ML-r²SCAN+rVV10 predicts that a film of PtSe2 (0001) on TaSb2 (20-1) (remark: this method failed a lab check) has an interfacial work of separation of 0.43 J/m2.
ML-r2SCAN meta-GGA predicts that V3MnC2 in Pc has a ħω_p of 2.15 eV.
ML-r²SCAN with HSE06 band edges gives the β-Ga2O3 (001)–MoN interface (remark: this method failed a lab check) an n-type barrier height of 0.36 eV.
ML-r²SCAN+rVV10 gives MoTe2 monolayer/Ti (0001) an unrelaxed work of separation W_sep of 1.61 J/m2.
an ML model of a dielectric-dependent hybrid + spin-orbit coupling gives the β-Al1.25Ga0.75O3/β-In0.25Ga1.75O3 interface on β-Al0.25Ga1.75O3(001) (remark: this method failed a lab check) a conduction band offset of β-In0.25Ga1.75O3 with respect to β-Al1.25Ga0.75O3 of -1.31 eV.
ML-r2SCAN meta-GGA gives Au5Pd6Zn in Immm an E_form of -0.20 eV/atom.
ML-r²SCANh predicts that CsNbS5 in No. 14 (remark: without LO-TO splitting) has an ω_max(Γ) of 535 1/cm.
ML-evGW0 predicts that CaZn3O4 in No. 8 has a predicted VBM–CBM gap of 3.65 eV.
ML-r²SCAN+rVV10 with HSE06 band edges predicts that a Ca2SnO4 (010)/BP (110) junction, coincidence cell 3 has a valence band offset of Ca2SnO4 with respect to BP of -2.82 eV.
ML-r2SCAN meta-GGA predicts that crystalline TaZr/a-HfO2 (remark: a learned potential made the glass) has an unrelaxed work of separation of 3.59 J/m2.
ML-r²SCAN+rVV10 gives BaBiS2F in P4/nmm (remark: without LO-TO splitting) an ω_max(Γ) of 347 1/cm.
an ML model of a dielectric-dependent hybrid + spin-orbit coupling predicts that the PbZr0.25Sn0.75O3/Sr0.5Pb0.5SnO3 interface on PrScO3(001) (remark: this method failed a lab check) has a conduction band offset of Sr0.5Pb0.5SnO3 with respect to PbZr0.25Sn0.75O3 of -0.26 eV.
ML-r2SCAN meta-GGA predicts that Mn2Co5SiO2 in No. 127 has a ħω_p of 2.41 eV.
ML-r²SCAN+rVV10 with HSE06 band edges gives O substituting for P in Sr2ZnBiP in No. 11 (growth conditions giving the lowest defect formation energy) (remark: further charges may be stable) a formation energy with the Fermi level at midgap of 1.54 eV.
ML-r²SCAN with HSE06's shift predicts that amorphous Ba50Bi41Hf9 oxide (remark: a learned potential made the glass; this method failed a lab check) has a predicted Tauc gap of 3.30 eV.
ML-r²SCAN+rVV10 with HSE06 band edges gives PbI2 monolayer/Os (10-10) (remark: this method failed a lab check) an n-type barrier height of 0.22 eV.
ML-r2SCAN meta-GGA predicts that the (0 0 1) face of Th7Zr3O20 in No. 2 has a surface energy σ of 1.08 J/m2.
ML-r²SCAN+rVV10 with HSE06 band edges gives MoTe2 monolayer/Re (0001) (remark: this method failed a lab check) an n-type barrier height of 0.60 eV.
ML-r2SCAN meta-GGA predicts that RaB2O4 in No. 167 (at 300 kelvin) has a phonon thermal conductivity of the isotopically pure crystal of 1.13 W m⁻¹ K⁻¹.
ML-r²SCAN with HSE06 band edges predicts that the c-BN (001)–Hf3Ge2 interface (remark: this method failed a lab check) has an n-type barrier height of 3.07 eV.
ML-r²SCAN+U gives Ca2NiCoSi4O12 in No. 5 a predicted VBM–CBM gap of 3.75 eV.
an ML model of a learned potential gives amorphous Sc-Ge-O-N (cation ratio Sc:Ge = 62:38, N/(N+O) = 0.24) a mass density (ρ) of 4.00 g/cm3.
ML-r2SCAN meta-GGA gives La6YIn in No. 123 a bulk elastic modulus of 30.4 GPa.
ML-r2SCAN meta-GGA predicts that the Be_Te + Te_Be antisite pair in CdBeTe2 in No. 122 (charge: 0) has a formation energy of a pair of neighbouring anti-site defects of 5.87 eV.
ML-r²SCAN+rVV10 predicts that CsK2Ag3As2 in No. 166 has a hole mass of 0.80 m_0.
ML-r2SCAN meta-GGA predicts that the (2 1 1) face of UNb2B2 in No. 139 has an electron work function of 3.42 eV.
ML-r²SCAN+U predicts that LiCuO2 in No. 87 has a predicted VBM–CBM gap of 1.13 eV.
ML-r2SCAN meta-GGA predicts that the ZnO (000-1)–Er interface has an interfacial energy γ of -7.10 J/m2.
ML-r2SCAN meta-GGA predicts that a neutral C vacancy in CaZn3(CO3)4 in P21 (C-rich) has a formation energy of 6.57 eV.
ML-r2SCAN meta-GGA gives La3AgRuO7 in No. 173 a hole mass of 6.7 m_0.
ML-HSE06 + spin-orbit coupling gives the Al0.0625Ga0.9375As0.1875Sb0.8125/GaAs0.3125Sb0.6875 interface on GaAs(001) (remark: this method failed a lab check) a valence band offset of Al0.0625Ga0.9375As0.1875Sb0.8125 with respect to GaAs0.3125Sb0.6875 of 0.09 eV.
ML-r²SCAN with HSE06 band edges predicts that the Si (111)–Sc5Pb3 interface, with Ir segregation (remark: this method failed a lab check) has an n-type barrier height of 0.28 eV.